AlGaSb2(001)/V2Ga5 interface | ML-r2SCAN with HSE06 band edges (remark: this method failed a lab check) | n-type SBH 0.6 eV
ZnO(10-10)/Gd3Si5 interface | ML-r2SCAN with HSE06 band edges (remark: this method failed a lab check; 4f levels left out) | n-type SBH -0.3 eV
GaP(001)/LaPt5 interface | ML-r2SCAN with HSE06 band edges (remark: this method failed a lab check) | n-type SBH 1.3 eV
Ga2AsP(110)/MgY interface | ML-r2SCAN with HSE06 band edges (remark: this method failed a lab check) | n-type SBH 1.0 eV